ML estimates for known or invented materials (not first-principles results)

[ML-r²SCAN+rVV10 shifted to the HSE06 gap] La2I3Br3 (space group P-6): absorption threshold for vertical transitions at α = 1 μm⁻¹ = 3.8 eV
[ML-r²SCAN shifted to the HSE06 gap] NaPrGeO3 (space group C2/m): absorption threshold for vertical transitions at α = 1 μm⁻¹ = 3.4 eV
[ML-r²SCAN+rVV10 shifted to the HSE06 gap] Na2Se3 (space group Cmc2_1, orthorhombic): absorption threshold for vertical transitions at α = 1 μm⁻¹ = 1.5 eV
[ML-r²SCAN+rVV10 shifted to the HSE06 gap] Cs3Ba2SrAs2P (space group Amm2, orthorhombic): absorption threshold for vertical transitions at α = 1 μm⁻¹ = 1.6 eV
[ML-r²SCAN+rVV10 shifted to the HSE06 gap] C4H14GaN (space group Pnma): absorption threshold for vertical transitions at α = 1 μm⁻¹ = 6.9 eV
[ML-r²SCAN+U+rVV10 shifted to the HSE06 gap] ZrTiFeCl8 (space group Pbam, orthorhombic): absorption threshold for vertical transitions at α = 1 μm⁻¹ = 2.6 eV
[ML-r²SCAN shifted to the HSE06 gap] Lu4Fe3P2O13 (space group P-4, tetragonal): absorption threshold for vertical transitions at α = 1 μm⁻¹ = 3.4 eV
[ML-r²SCAN+U shifted to the HSE06 gap] LiCrPt2O6 (space group P2_1/c, monoclinic): absorption threshold for vertical transitions at α = 1 μm⁻¹ = 3.2 eV
[ML-r²SCAN+rVV10 shifted to the HSE06 gap] NaTlLiBr3 (space group P2_1, monoclinic): absorption threshold for vertical transitions at α = 1 μm⁻¹ = 4.7 eV
[ML-r²SCAN+rVV10 shifted to the HSE06 gap] Rb2CsSrCl5 (space group Cmc2_1, orthorhombic): absorption threshold for vertical transitions at α = 1 μm⁻¹ = 6.3 eV
[ML-r²SCAN shifted to the HSE06 gap] Lu4S4Se3 (space group I4mm): absorption threshold for vertical transitions at α = 1 μm⁻¹ = 2.8 eV
[ML-r²SCAN+rVV10 shifted to the HSE06 gap] Tl2B2S5 (space group Cmcm): absorption threshold for vertical transitions at α = 1 μm⁻¹ = 3.1 eV
[ML-r²SCAN shifted to the HSE06 gap] Ce3LiGeS7 (space group P6_3, hexagonal): absorption threshold for vertical transitions at α = 1 μm⁻¹ = 3.2 eV
[ML-r²SCAN+rVV10 shifted to the HSE06 gap] C3H7MgNO7 (space group P2_12_12_1, orthorhombic): absorption threshold for vertical transitions at α = 1 μm⁻¹ = 6.7 eV
[ML-r²SCAN shifted to the HSE06 gap] Ce3PaO4S3 (space group Pbam): absorption threshold for vertical transitions at α = 1 μm⁻¹ = 2.3 eV
[ML-r²SCAN+U shifted to the HSE06 gap] CdNi2O3 (space group Immm, orthorhombic): absorption threshold for vertical transitions at α = 1 μm⁻¹ = 3.6 eV
[ML-r²SCAN+rVV10 shifted to the HSE06 gap] PdPbS4 (space group C2/m, monoclinic): absorption threshold for vertical transitions at α = 1 μm⁻¹ = 1.3 eV
[ML-r²SCAN+rVV10 shifted to the HSE06 gap] Cs3Ca2Br7 (space group I4/mmm, tetragonal): absorption threshold for vertical transitions at α = 1 μm⁻¹ = 5.8 eV
[ML-r²SCAN+rVV10 shifted to the HSE06 gap] Ba3InP3 (space group Cmce, orthorhombic): absorption threshold for vertical transitions at α = 1 μm⁻¹ = 1.6 eV
[ML-r²SCAN+rVV10 shifted to the HSE06 gap] Rb3VCl7 (space group Cm, monoclinic): absorption threshold for vertical transitions at α = 1 μm⁻¹ = 2.1 eV
[ML-r²SCAN+U shifted to the HSE06 gap] TiVO4 (space group Pmn2_1, orthorhombic): absorption threshold for vertical transitions at α = 1 μm⁻¹ = 2.6 eV
[ML-r²SCAN shifted to the HSE06 gap] Pb2YCu3O6 (space group P4/mmm, tetragonal): absorption threshold for vertical transitions at α = 1 μm⁻¹ = 2.5 eV
[ML-r²SCAN+rVV10 shifted to the HSE06 gap] C11H17PbCl2N3 (space group P-1, triclinic): absorption threshold for vertical transitions at α = 1 μm⁻¹ = 4.2 eV
[ML-r²SCAN+rVV10 shifted to the HSE06 gap] Cs2Mg3Br8 (space group C2/m): absorption threshold for vertical transitions at α = 1 μm⁻¹ = 5.4 eV